Q: What does ML-r²SCAN with HSE06's shift give for non-crystalline K25.3Hf20.7O54 (remark: a learned potential made the glass; this method failed a lab check)?
A: The refractive index at 633 nm is 1.81.

Task: estimate the ML-r²SCAN with HSE06's shift result for non-crystalline SiN:H (67 at.% Si, 19 at.% N and 14 at.% H, mass density 2.334 g cm⁻³) (remark: a learned potential made the glass; this method failed a lab check).
Answer: refractive index at 633 nm 3.5